Al$_{0.875}$Ga$_{0.125}$As$_{0.9375}$P$_{0.0625}$/GaSb$_{0.5}$P$_{0.5}$ heterojunction, strained to AlAs$_{0.1875}$P$_{0.8125}$ (001)
functional: ML-HSE06 + spin-orbit coupling
estimated second layer's gap: 0.94 eV